Surrogate-model predictions for known or invented materials (not first-principles results)

We ran ML-DFT-r2SCAN on SrTbAsO (P4/nmm) and found that its K$_{0}$ is 66 GPa.
When a Rh(111)/AlPO$_{4}$(10$\bar{1}$2) stack is calculated with ML-r2SCAN+rVV10 with HSE06 band edges, the Schottky barrier Φ$_{n}$ is 3.16 eV.
We ran ML-DFT-r2SCAN on a (310)-oriented Sc$_{6}$As$_{2}$Se surface (C2/m) and found that its r2SCAN-calculated fluorine adsorption energy ΔE_F is -3.36 eV.
When AlN(0001) contacted by TaMoN is calculated with ML-DFT-r2SCAN, the interfacial energy σ is 0.63 J/m^2.
We ran ML-r2SCAN+U on Cu$_{2}$GeO$_{4}$ (Pc) and found that its average electron effective mass is 6.5 m0.
We ran ML-r2SCAN+rVV10 on a film of cubic TaN(100) on BaMgF$_{4}$(010) (remark: this method failed a lab check) and found that its work of separation is 0.71 J/m^2.
We ran ML-r2SCAN+rVV10 on a Re(0001)/IrSi(011) stack (remark: this method failed a lab check) and found that its work of separation is 4.16 J/m^2.
When a (001)-oriented vanadium(IV) selenide surface (C2/m) is calculated with ML-r2SCAN+rVV10, the surface energy is 0.20 J/m^2.
We ran ML-HSE06 with spin–orbit coupling on the junction between Al$_{0.8125}$Ga$_{0.1875}$As$_{0.0625}$Sb$_{0.9375}$ and In$_{0.625}$Al$_{0.1875}$Ga$_{0.1875}$As$_{0.125}$Sb$_{0.875}$ grown on InP(001) (remark: this method failed a lab check) and found that its conduction band offset (In$_{0.625}$Al$_{0.1875}$Ga$_{0.1875}$As$_{0.125}$Sb$_{0.875}$ relative to Al$_{0.8125}$Ga$_{0.1875}$As$_{0.0625}$Sb$_{0.9375}$) is -0.30 eV.
When intermetallic Hf$_{8}$Ti$_{4}$Ga$_{9}$Fe$_{3}$ (P2) is calculated with ML-DFT-r2SCAN, the modulus of rigidity is 79 GPa.
When amorphous Si15P85 is calculated with ML-r2SCAN with HSE06's shift (remark: a learned potential made the glass; this method failed a lab check), the predicted E$_{g}$ (Tauc) is 1.70 eV.
We ran ML-DFT-r2SCAN on a (112)-oriented intermetallic Hf$_{2}$CrZn surface (P4/mmm) and found that its work function Φ is 3.83 eV.